Within ML-r2SCAN+rVV10, Ba3In2Se7 in C2/c is found to have a shear modulus of 14.2 GPa.
Within ML-HSE06, cubic AcTlTe<sub>2</sub> in Fm-3m is found to have an estimated E<sub>g</sub> of 1.53 eV.
Within ML-r2SCAN+rVV10, NiAl(110) on VSi-terminated V<sub>3</sub>Si(001) (remark: this method failed a lab check) is found to have a work of separation (WoS) of 3.64 J/m^2.
Ge vacancy in Ti3GeO8 in C222 was studied in ML-HSE06 (remark: further charges may be stable), where its (+/0) donor level above the valence band equals 1.13 eV.
amorphous Al<sub>0.67</sub>P<sub>0.33</sub>O<sub>1.2</sub>N<sub>0.42</sub> was studied in ML-r2SCAN+rVV10 (remark: a learned potential made the glass), where its per-atom formation energy equals -2.46 eV atom⁻¹.
Within ML-r²SCAN, the (10-10) face of trigonal InCaIO<sub>6</sub> in P-31c is found to have a surface energy σ of 1.12 J/m^2.
PaU3MoRe in P3m1 was studied in ML-r²SCAN, where its estimated E<sub>g</sub> equals 0.00 eV.
Within ML-r²SCAN, orthorhombic Pd<sub>2</sub>Ta<sub>2</sub>Zr in Cmcm is found to have a ħω_p of 4.45 eV.
tetragonal Ga<sub>4</sub>AuCo<sub>3</sub>La<sub>2</sub> in P-4m2 was studied in ML-r²SCAN, where its estimated E<sub>g</sub> equals 0.00 eV.
Within ML-r²SCAN, the (11-20) surface of LiSr24Ca7O32 in R3m is found to have an E<sub>vac</sub> − E<sub>F</sub> of 3.20 eV.
monoclinic MnLu<sub>2</sub>EuO<sub>7</sub> in P2<sub>1</sub> (T/K = 300) was studied in ML-r²SCAN, where its isotope-pure lattice thermal conductivity (LTC) equals 3.14 W/m-K.
Within ML-r²SCAN, W5Si3 on Ga2AsP(001) is found to have an interfacial energy γ of 1.52 J/m^2.
Within an ML model of a dielectric-dependent hybrid + spin-orbit coupling, the La<sub>0.5</sub>Bi<sub>0.5</sub>GaO<sub>3</sub>/SrSnO<sub>3</sub> interface grown on SrTiO<sub>3</sub>(001) (remark: this method failed a lab check) is found to have an E<sub>c</sub>(SrSnO<sub>3</sub>) - E<sub>c</sub>(La<sub>0.5</sub>Bi<sub>0.5</sub>GaO<sub>3</sub>) of -0.78 eV.
Within ML-RPBE, the (103) surface of In3SbSe2 in Immm is found to have an E<sub>vac</sub> − E<sub>F</sub> of 4.13 eV.
rhombohedral PtCaF<sub>6</sub> in R-3 was studied in ML-r²SCAN (remark: without LO-TO splitting), where its highest-frequency Γ mode without LO–TO splitting equals 624 cm^-1.
orthorhombic Sn<sub>2</sub>MgSrO<sub>6</sub> in Pmn2<sub>1</sub> was studied in ML-r²SCAN, where its electron band mass equals 0.32 m₀.
orthorhombic Sn<sub>3</sub>Cu<sub>4</sub>Mg<sub>2</sub>PrCa<sub>3</sub> in Amm2 was studied in ML-r²SCAN, where its shear modulus equals 32.0 GPa.
monolayer MoTe2 on Bi(0001) was studied in ML-r2SCAN+rVV10 with HSE06 band edges (remark: this method failed a lab check), where its n-type Schottky barrier equals 0.30 eV.
Within ML-r²SCAN, amorphous SiO2/HfO2 with an oxide layer of 75% Be and 25% Th (remark: a learned potential made the glass; this method failed a lab check; the HfO2 is largely crystalline) is found to have a V<sub>th</sub> shift of -0.070 V.
In0.1875Al0.0625Ga0.75As/AlAs0.1875Sb0.8125 on In0.25Al0.75As(001) was studied in ML-HSE06 + spin-orbit coupling (remark: this method failed a lab check), where its E<sub>v</sub>(In<sub>0.1875</sub>Al<sub>0.0625</sub>Ga<sub>0.75</sub>As) - E<sub>v</sub>(AlAs<sub>0.1875</sub>Sb<sub>0.8125</sub>) equals -0.44 eV.
hexagonal ScTmTe<sub>2</sub> in P6<sub>3</sub>/mmc was studied in ML-r²SCAN, where its ħω_p equals 2.62 eV.
The neutral Sc vacancy (VSc) in orthorhombic TaScO<sub>4</sub> in Cmc2<sub>1</sub> (scandium chemical potential at its upper limit) was studied in ML-r²SCAN, where its defect formation energy equals 13.61 eV.
Within ML-r2SCAN and r2SCAN+rVV10, trigonal BiTlSe<sub>2</sub> in P3m1 is found to have a total (electronic + ionic) dielectric constant of 60.8.
monoclinic Ag<sub>4</sub>P<sub>2</sub>S<sub>7</sub> in C2/c was studied in ML-r²SCAN, where its effective mass of holes equals 1.79 m₀.